Estimates for ideal, clean interfaces

surrogate r2SCAN+rVV10 run on hexagonal Mo2GaC(0001) on top of rhombohedral InF3(10-14) (remark: this method failed a lab check: work of separation) finished: ideal work of separation = 2.19 J/m^2
surrogate r2SCAN+rVV10 run on kesterite Cu2ZnSnS4(001) on top of orthorhombic Na2S5(001) finished: ideal work of separation = 0.67 J/m^2
surrogate r2SCAN+rVV10 run on cubic Co2MnSi(111) on top of L21 Co2MnAl(100) finished: ideal work of separation = 4.65 J/m^2
surrogate r2SCAN+rVV10 run on hexagonal Si3N4(10-10) on top of cubic ScAuSn(110) finished: ideal work of separation = 2.16 J/m^2
surrogate r2SCAN+rVV10 run on Pm-3m TaIr3(111) on Fm-3m DyH2(111) finished: ideal work of separation = 3.16 J/m^2
surrogate r2SCAN+rVV10 run on cubic ScSe(100) on top of kesterite Cu2ZnSnS4(100) (remark: this method failed a lab check: work of separation) finished: ideal work of separation = 1.28 J/m^2
surrogate r2SCAN+rVV10 run on rhombohedral CaCO3(10-14) on top of cubic SrO(100) finished: ideal work of separation = 0.5 J/m^2
surrogate r2SCAN+rVV10 run on bcc Ta(111) on top of 4H-CdBr2(0001) (remark: this method failed a lab check: work of separation) finished: ideal work of separation = 0.77 J/m^2